Learned estimates of DFT results for possibly hypothetical materials:

When PtCa$_2$GeP$_2$ in No. 69 is calculated with ML-HSE06, the estimated E$_g$ is 0.00 eV.